Estimated by a model fitted to DFT

{"compound": "h-BN", "space_group": "P63/mmc", "system": "Be on B's site next to La on B's site", "method": "ML-predicted DFT-HSE06", "Eb ((Be(B)-La(B)) (q = +2) from Be(B) (q = 0) + La(B) (q = +2), positive if bound) [eV]": 1.84}
{"compound": "carbon", "space_group": "Fd-3m", "system": "(Nᵢ + Pd(C)) complex", "method": "ML-predicted DFT-HSE06", "Eb (Fermi energy at mid-gap, positive if bound) [eV]": 2.84}
{"compound": "wurtzite gallium mononitride", "space_group": "P6₃mc", "system": "pair made of a vanadium interstitial and O substituting for N", "method": "ML-estimated DFT-HSE06", "Eb ((O(N)-vanadiumᵢ) (q = +4) from O(N) (q = +1) + vanadiumᵢ (q = +3), positive if bound) [eV]": -1.8}
{"compound": "diamond cubic elemental silicon", "system": "(Kᵢ + Va(Si)) complex", "method": "ML-DFT-HSE06", "Eb ((Va(Si)-Kᵢ) (q = -1) from Va(Si) (q = -2) + Kᵢ (q = +1), positive if bound) [eV]": 1.52}
{"compound": "CuAu-I ordered InGaAs₂", "system": "(Va(Ga) + Mg(In)) complex, an ordered alloy", "method": "ML-estimated DFT-HSE06", "Eb ((Mg(In)-Va(Ga)) (q = -2) from Mg(In) (q = -1) + Va(Ga) (q = -1), positive if bound) [eV]": -0.08}
{"compound": "4H-carborundum", "space_group": "P6₃mc", "system": "(Cᵢ + Sn(Si)) complex", "method": "ML-estimated DFT-HSE06", "Eb (Fermi energy at the conduction band edge, positive if bound) [eV]": -0.05}
{"compound": "zinc-blende gallium monoarsenide", "space_group": "F-43m", "system": "(Mg(Ga) + Ga(As)) complex", "method": "ML-predicted DFT-HSE06", "Eb ((Ga(As)-Mg(Ga)) (q = -2) from Ga(As) (q = -1) + Mg(Ga) (q = -1), positive if bound) [eV]": -0.32}
{"compound": "α-quartz GeO2", "space_group": "P3121", "system": "Hf on Ge's site next to interstitial vanadium (V, which isn't a vacancy)", "method": "surrogate DFT-HSE06", "Eb ((Hf(Ge)-vanadiumᵢ) (q = +2) from Hf(Ge) (q = 0) + vanadiumᵢ (q = +2), positive if bound) [eV]": 0.27}
{"compound": "monoclinic HfO2", "space_group": "P21/c", "system": "La on Hf's site next to Li on Hf's site", "method": "ML-DFT-HSE06", "Eb ((La(Hf)-Li(Hf)) (q = -2) from La(Hf) (q = -1) + Li(Hf) (q = -1), positive if bound) [eV]": 0.87}
{"compound": "wurtzite aluminium nitride", "system": "(Fe(Al) + As(Al)) complex", "method": "ML-predicted DFT-HSE06", "Eb ((As(Al)-Fe(Al)) (q = -1) from As(Al) (q = 0) + Fe(Al) (q = -1), positive if bound) [eV]": 0.42}
{"compound": "theta-aluminum(III) oxide", "system": "(Ga(Al) + B(Al)) complex", "method": "surrogate DFT-HSE06", "Eb ((B(Al)-Ga(Al)) (q = 0) from B(Al) (q = 0) + Ga(Al) (q = 0), positive if bound) [eV]": 0.03}
{"compound": "zinc-blende SiGe", "system": "(P(Ge) + Ge(Si)) complex, an ordered alloy", "method": "ML-DFT-HSE06", "Eb ((Ge(Si)-P(Ge)) (q = +1) from Ge(Si) (q = 0) + P(Ge) (q = +1), positive if bound) [eV]": 0.13}
{"compound": "B4 zinc monoxide", "system": "(Fᵢ + Mn(Zn)) complex", "method": "estimated DFT-HSE06", "Eb ((Mn(Zn)-Fᵢ) (q = +1) from Mn(Zn) (q = +1) + Fᵢ (q = 0), positive if bound) [eV]": 0.93}
{"compound": "α-quartz SiO2", "space_group": "P3221", "system": "Br on O's site next to N on O's site", "method": "surrogate DFT-HSE06", "Eb (Fermi energy at the conduction band edge, positive if bound) [eV]": -0.47}
{"compound": "beta-gallium sesquioxide", "space_group": "C2/m", "system": "(Ta(Ga) + F(O)) complex", "method": "ML-estimated DFT-HSE06", "Eb ((F(O)-Ta(Ga)) (q = +2) from F(O) (q = +1) + Ta(Ga) (q = +1), positive if bound) [eV]": -0.56}
{"compound": "α-SnO", "space_group": "P4/nmm", "system": "Ga on O's site next to P on O's site", "method": "ML-predicted DFT-HSE06", "Eb (neutral defects, positive if bound) [eV]": 1.54}
{"compound": "fluorite calcium difluoride", "system": "(Si(Ca) + Na(Ca)) complex", "method": "ML-estimated DFT-HSE06", "Eb ((Na(Ca)-Si(Ca)) (q = -1) from Na(Ca) (q = -1) + Si(Ca) (q = 0), positive if bound) [eV]": 0.22}
{"compound": "beta-trisilicon tetranitride", "system": "(Va(Si) + Br(N)) complex", "method": "ML-predicted DFT-HSE06", "Eb ((Br(N)-Va(Si)) (q = -2) from Br(N) (q = +2) + Va(Si) (q = -4), positive if bound) [eV]": 6.07}
{"compound": "hafnium zirconate", "space_group": "Pc", "system": "(In(Hf) + Al(Hf)) complex, an ordered alloy", "method": "estimated DFT-HSE06", "Eb ((Al(Hf)-In(Hf)) (q = 0) from Al(Hf) (q = 0) + In(Hf) (q = 0), positive if bound) [eV]": 1.3}
{"compound": "monoclinic zirconium(IV) oxide", "space_group": "P2₁/c", "system": "(Se(O) + Cu(Zr)) complex", "method": "estimated DFT-HSE06", "Eb (neutral defects, positive if bound) [eV]": 3.18}
{"compound": "rhombohedral lanthanum aluminium oxide", "system": "(Ga(La) + Be(La)) complex", "method": "ML-DFT-HSE06", "Eb ((Be(La)-Ga(La)) (q = -1) from Be(La) (q = -1) + Ga(La) (q = 0), positive if bound) [eV]": 0.42}
{"compound": "diamond-cubic germanium", "system": "(Niᵢ + B(Ge)) complex", "method": "ML-estimated DFT-HSE06", "Eb (Fermi energy at the valence band edge, positive if bound) [eV]": 0.3}
{"compound": "zircon-type hafnium(IV) silicate", "system": "(Clᵢ + Lu(Si)) complex", "method": "ML-predicted DFT-HSE06", "Eb (neutral defects, positive if bound) [eV]": 3.45}
{"compound": "indium gallium zinc oxide", "space_group": "P2/m", "system": "(Crᵢ + Ag(Zn)) complex, an ordered alloy", "method": "surrogate DFT-HSE06", "Eb ((Ag(Zn)-Crᵢ) (q = +3) from Ag(Zn) (q = 0) + Crᵢ (q = +3), positive if bound) [eV]": 1.1}